Machine-learning estimates, not calculations

Crystal  Symmetry  System  Theory  Remark  Result
ZB gallium(III) arsenide  -  Cr interstitial neighboring a vanadium interstitial  estimated HSE06  shallow levels aren't counted  donor ionization energy (0/+) 0.21 eV
alpha-quartz GeO2  P3121  nearest-neighbor pair of substitutional tungsten on the germanium sublattice and silicon substituting for germanium  estimated HSE06  shallow levels aren't counted  E_C − ε(+1/0) 1.98 eV
wurtzite ZnO  -  Si occupying one Zn site and Sb occupying one Zn site on neighbouring sites  estimated HSE06  shallow levels aren't counted  E_C − ε(+3/+2) 0.49 eV
cubic Y2O3  Ia-3  C_O substitution paired with a H atom at an interstitial site  ML-predicted HSE06  shallow levels aren't counted  ε(+5/+3) measured down from the conduction band edge 3.45 eV
zinc-blende SiGe  -  extra K atom between lattice sites and Ag on the Si sublattice side by side, an ordered alloy  estimated HSE06  shallow levels aren't counted  charge transition level (+1/0) below the conduction band minimum 0.99 eV
4H-SiC  P63mc  complex of Cl substituting for C and substitutional Al on the C site at nearest-neighbour separation  ML-estimated HSE06  shallow levels aren't counted  0/-1 level below the conduction band minimum 0.24 eV
sapphire (Al2O3)  -  Ba at an Al site next to a vacancy on the O site  estimated HSE06  shallow levels aren't counted  depth of the +3/+2 level below the CBM 7.92 eV
α-SnO  -  C on the O sublattice as a nearest neighbour of Cu at a site normally held by Sn  estimated HSE06  shallow levels aren't counted  distance of the +3/+2 level below the conduction band 0.01 eV
hafnon, HfSiO4  -  nearest-neighbor pair of a Fe atom occupying a Si site and Cl at an O site  estimated HSE06  shallow levels aren't counted  depth of the +1/0 level below the CBM 5.77 eV
monoclinic HfO2  -  Cu at an interstitial site with the Nb_Hf substitutional defect as its nearest neighbour  estimated HSE06  shallow levels aren't counted  transition level below conduction band (+2/+1) 2.26 eV
α-quartz SiO2  -  interstitial copper paired with a copper atom at an interstitial site  estimated HSE06  shallow levels aren't counted  energy of the 0/-2 transition below the conduction band bottom 0.66 eV
wurtzite GaN  -  vacancy of Ga next to interstitial Li  surrogate HSE06  shallow levels aren't counted  energy of the +1/0 transition below the conduction band bottom 2.53 eV
alpha-BeO  -  Hf_Be substitution next to a Mo atom occupying a Be site  ML-HSE06  shallow levels aren't counted  distance of the 0/-1 level below the conduction band 1.91 eV
silicon  -  single Cu interstitial and Mn substituting for Si on neighbouring sites  ML-predicted HSE06  shallow levels aren't counted  E_C − ε(+2/+1) 1.09 eV
beta-Si3N4  P63/m  Ti on the Si site paired with a Be atom at an interstitial site  ML-HSE06  shallow levels aren't counted  distance of the -1/-2 level below the conduction band 0.67 eV
sphalerite ZnSe  -  complex of germanium replacing a zinc atom and a strontium atom occupying a zinc site  ML-estimated HSE06  shallow levels aren't counted  +2/0 level below the conduction band minimum 0.99 eV